formula; space group; case; method; remark; result
monoclinic Cd4Sn3PbSe4O24; C2; -; ML-r2SCAN+rVV10; -; shear modulus 46.1 GPa
monoclinic SrScZrN3 (001); P2_1/m; -; ML-r2SCAN+rVV10; -; E_vac − E_VBM 2.85 eV
hexagonal Ni (0001); P6_3/mmc; -; ML-r²SCAN; -; DFT-r2SCAN adsorption energy of atomic oxygen 0.00 eV
RuZr on amorphous HfO2 with 4.5 O/nm² between them; -; -; ML-r²SCAN; "a learned potential made the glass; this method failed a lab check"; effective workfunction Φ_eff 3.89 eV
film of Al(111) [Fm-3m] on Pr2O2S(0001) [P-3m1], coincidence cell 4; -; -; ML-r2SCAN+rVV10 with HSE06 band edges; "this method failed a lab check; 4f levels left out"; electron injection barrier 0.77 eV
cubic Sr8Ca4S3O9; P-43m; diffusion of interstitial Ca, ion charge: 2, path: the easiest; ML-HSE06 on a learned potential's paths; -; diffusion energy barrier 1.13 eV
Zr2Ge2PdAu; P31c; -; ML-HSE06; -; predicted bandgap energy 0.00 eV
hexagonal Rh; P6_3/mmc; dilute Pd impurity; ML-r²SCAN; -; heat of solution with respect to the pure elemental solute 0.28 eV
defect chalcopyrite HgAl2Te4; -; native Al interstitial, growth conditions most conducive to defect formation; ML-r2SCAN+rVV10 with HSE06 band edges; further charges may be stable; formation energy with the Fermi level at midgap 1.99 eV
amorphous Ge37Se28S35; -; -; ML-r2SCAN+rVV10; a learned potential made the glass; formation energy per atom -0.23 eV atom⁻¹
Cd4Se3S; I-42m; (102) surface; ML-r²SCAN; -; E_vac − E_VBM 6.03 eV
Pmc21 ScAlN2(010) [wurtzite (10-10)] on R-3m RbHoS2(0001); -; -; ML-r2SCAN+rVV10 with HSE06 band edges; 4f levels left out; valence-band edge of ScAlN2 above that of RbHoS2 -1.99 eV
Au3In/Ge(110); -; -; ML-r2SCAN with HSE06 band edges; this method failed a lab check; electron injection barrier 0.70 eV
triclinic Mg9Ta12MnO42; P1; -; ML-HSE06; -; electronic part of the relative permittivity (ε_el) 4.21
orthorhombic PdSnTe3 (100); Pnma; -; ML-r2SCAN+rVV10; -; surface energy per unit area 0.28 J m-2
monoclinic La2MgPtO6; P2_1/c; -; ML-r²SCAN; without LO-TO splitting; maximum zone-center phonon frequency (no LO-TO splitting) 668 cm⁻¹
film of PtCoO2(01-12) [R-3m] on Hf3Al3C5(0001) [P6_3/mmc]; -; -; ML-r2SCAN+rVV10; this method failed a lab check; work of separation 3.37 J m-2
amorphous 98SiO2–2Al2O3 (mol%); -; -; ML-r²SCAN; a learned potential made the glass; formation energy per atom -2.92 eV atom⁻¹
amorphous Al2O3 covered by In3Ag; -; -; ML-r²SCAN; a learned potential made the glass; unrelaxed work of adhesion 0.41 J m-2
TaZn4TcS12; P-6; interstitial Se; an ML model of the study of a defect (r2SCAN+rVV10, against HSE06's band edges); further charges may be stable; ΔH_f of the defect at E_F = E_VBM + E_g/2 in its most favorable growth limit 1.19 eV
YPS; Pnma; (100) surface; ML-RPBE; -; RPBE adsorption energy of H 0.58 eV
InxGa1−xSb (x = 0.4375)/AlSb heterojunction, strained to InSb (110); -; -; ML-HSE06+SOC; this method failed a lab check; valence-band edge of In0.4375Ga0.5625Sb above that of AlSb 0.35 eV
triclinic C16H16N4O6S2; P-1; -; ML-r2SCAN and HSE06; -; static relative permittivity 4.05
schafarzikite (FeSb2O4); -; at 300 kelvin; ML-r²SCAN; -; isotopically pure lattice thermal conductivity 2.67 W m-1 K-1